formula & theory & remark & estimated band gap excluding tail states [eV] \\
\hline
As$_{12}$Ga$_{32}$Ge$_{41}$S$_{7}$Si$_{8}$ glass & ML-r2SCAN+D3 & a learned potential made the glass & 1.5 \\